Estimates, from a fitted model

Columns: ML-estimated thermal conductivity [W/(m K)]; ML-estimated modulus of rigidity [GPa]; ML-estimated volume per atom [Å³]
KSe0.1S0.9 | 0.90 9.2 31
Co0.9As2.92Ru0.1 | 9.3 92 17.1
K8SiS6 | 1.02 9.2 29
K2SO3 | 1.45 13.3 17.3
K2Mo6O6 | 8.1 40.7 15.1
(OH4)2CuCl6 | 1.54 7.6 14.2
Mn3Te6O2 | 1.41 18.3 24
KLaTi2Se6 [R-3c] | 0.60 18.7 26
Ge0.9Sn0.1F2 | 1.08 10.4 16.3
MgSiN2Yb0.0188Y0.0012O0.03 | 18.6 106 10.8
Mg2Ge0.13Si0.87 [Fm-3m] | 4.38 47.7 21
Rb9Ga3V8O29 | 1.46 17.8 17.1
Sr0.05Ca0.95Sb | 1.42 23.0 31
Sm3GaC2O10 | 1.58 55 11.8
CePtSb | 1.80 40.8 25
Li2Sb4O11 | 13.6 84 11.0
CuSbSCl2 | 0.95 17.4 22
Si0.03Ge0.97O2 [P3121] | 8.3 29.0 13.3
LiPr4Hg2SbO11 | 1.26 46.6 14.1
ZnF | 5.6 21.5 13.8
Hg2OsSe6 [Fm-3m] | 1.30 14.9 24
SrCu2SnSe4 | 0.86 20.3 25
NaTl2O3 [R-3] | 1.98 27.3 14.8
HoScSb | 10.6 43.3 25
MnVP | 14.8 101 12.3
K6BiAgSe5 | 0.52 10.6 32
Sr2.04Cd0.96Al2Cl2O5 | 1.75 31.7 17.2
Cd0.05Zn0.95Te | 6.4 22.6 28
Cu3NbO3.9Se0.1 | 1.47 26.7 12.7
GeNiZr | 6.7 87 15.6
Ca5Ga2Sb9 | 4.75 24.3 28
Ca2Ag6P5 | 13.0 32.6 18.9